Surrogate-model predictions

Pnma PdSi(111) on a P3̄m1 Nd₂O₃(0001) substrate
functional: ML-r2SCAN+rVV10
remark: this method failed a lab check: work of separation
ideal work of separation: 1.25 J/m^2